Machine-learning estimates for possibly hypothetical materials:

According to ML-HSE06+D3, ordered Hg0.5Zn0.5Te [Pna21, No. 33] has a predicted band-gap energy of 1.16 eV.